Neither calculated nor measured, every value below is a machine-learned model's estimate of what the named method would find. Some random noise has been added.

The value we adopt for the estimated r2SCAN+rVV10 relaxed film-substrate work of separation of the Nb(110)-on-MgO(001) (rock salt type) interface carrying 7.1 atoms/nm² of S (remark: this method failed a lab check: a work of adhesion's change between two substrates) is 0.7 J m⁻².
For Re(0001) bonded to MoO2(010) (tugarinovite type) with P impurities at 9.9e14 cm⁻² in between (remark: not checked against measurements), the estimated r2SCAN work of separation (relaxed, with the impurity staying on whichever surface gives the lower energy) is 0.2 J m⁻².
Based on estimated HSE06, the pair binding energy for neutral defects (positive if bound) for a complex of Li in an interstitial position and Pt in an interstitial position in zincblende SiGe (ordered alloy structure) is estimated at 0.8 eV.
Q: What is the estimated HSE06 pairing energy (neutral defects, positive if bound) for the Sr_{Ge}-Ag_{Si} associate in zinc blende SiGe (long-range-ordered alloy)? A: 1.9 eV.
Within estimated HSE06, the binding energy (positive if they attract) (between neutral defects) for Au on Si's site next to Ge on Si's site in diamond cubic Si (Fd-3m) comes to -0.24 eV.
The estimated HSE06 binding energy (positive if they attract) (between neutral defects) for Ni on Ge's site next to interstitial Mn in zinc-blende SiGe (F-43m, an ordered alloy) is 2.0 eV.
For the association energy for neutral defects (positive means attraction) for a H_i-In_Si pair in zinc-blende SiGe (chemically ordered alloy), the estimated HSE06 value is 1.8 eV.
Applied to an overlayer of Ag(001) on ZrO2(-111) (baddeleyite structure) with 5.6 atoms/nm² of Mg at the buried interface (remark: this method failed a lab check: a work of adhesion's change between two substrates), estimated r2SCAN+rVV10 gives the relaxed adhesion energy (work per area to split the interface, minimized over which surface keeps the impurity) as about 1.1 J m⁻².
With estimated r2SCAN+rVV10, the work of separation (relaxed, with the impurity staying on whichever surface gives the lower energy) for the Cu(111)/ZrC(001) (rock salt type) stack with 7.5 Cl atoms per square nanometre between the layers (remark: this method has passed no lab check, and failed one on pairs that react) is 0.9 J m⁻².
For reference, the estimated HSE06 pair binding energy (neutral defects, positive means attraction) for the Ti-Au pair (Ti$_{Si}$–Au$_{i}$) in diamond cubic silicon is about 3.0 eV.
Q: What is the estimated r2SCAN work of separation after relaxation for Cr(110) on Si2N2O(010) (sinoite type) with C impurities at 1.3e15 cm⁻² trapped beneath the film (remark: not checked against measurements)? A: about 1.3 J m⁻².
The E_b (energy released on pairing) for neutral pair from neutral constituents obtained with estimated HSE06 for sodium replacing germanium neighboring sodium replacing silicon in zinc-blende Si0.5Ge0.5 (chemically ordered alloy) is 2.41 eV.
The estimated r2SCAN prediction for the relaxed separation work of the Ir(001)/LaAlO3(11-20) (rhombohedral perovskite type) interface after the addition of 2.5 atoms of F per square nanometre (remark: not checked against measurements) is 1.25 J m⁻².
